Estimates from a network trained on simulations for materials that may not exist (not first-principles results):

Calculations on the (010) surface of Sr4SbAsN (Cmcm) with ML-r2SCAN yield an oxygen adsorption energy calculated with the r²SCAN functional of -0.44 eV.
With ML-RPBE, we obtain for the (20-1) surface of Al2GeS4 (C2/m) an adsorption energy of atomic hydrogen at the GGA-RPBE level of 0.99 eV.
Calculations on the (10-10) surface of PtSb (P63/mmc) with ML-RPBE yield an E_ads of OOH (RPBE) of 3.98 eV.
With ML-RPBE, we obtain for the (101) facet of monoclinic MoFe2V2SrO12 (No. 3) an adsorption energy of atomic chlorine at the GGA-RPBE level of 0.60 eV.